Estimated by a model fitted to DFT

{"formula": "Pm-3m SrZrO3(110) on Fd-3m Ca2Nb2O7(110)", "xc": "ML-estimated r2SCAN+rVV10", "work of separation per unit area [J/m²]": 1.22}
{"formula": "hexagonal Pt₂Ge(101̄0)/orthorhombic IrSi(011)", "xc": "ML-estimated r2SCAN+rVV10", "work of separation per unit area [J/m²]": 2.94}
{"formula": "cubic ScNi₂(100)/cubic LaH₂(111)", "xc": "ML-estimated r2SCAN+rVV10", "work of separation per unit area [J/m²]": 2.13}
{"formula": "cubic Au(111)/cubic KHgF₃(100)", "xc": "ML-estimated r2SCAN+rVV10", "remark": "this method failed a lab check: work of separation", "work of separation per unit area [J/m²]": 1.06}
{"formula": "tetragonal YSi₂(001)/hexagonal NiSb(101̄0)", "xc": "ML-estimated r2SCAN+rVV10", "work of separation per unit area [J/m²]": 1.75}
{"formula": "P6222 NbSi2(10-10) on P41212 Ti5Si4(101)", "xc": "ML-estimated r2SCAN+rVV10", "work of separation per unit area [J/m²]": 3.56}
{"formula": "R-3m NaN3(01-12) on Fm-3m RbF(100)", "xc": "ML-estimated r2SCAN+rVV10", "work of separation per unit area [J/m²]": 0.24}
{"formula": "cubic Ir(100)/cubic CdS(110)", "xc": "ML-estimated r2SCAN+rVV10", "remark": "this method failed a lab check: work of separation", "work of separation per unit area [J/m²]": 2.18}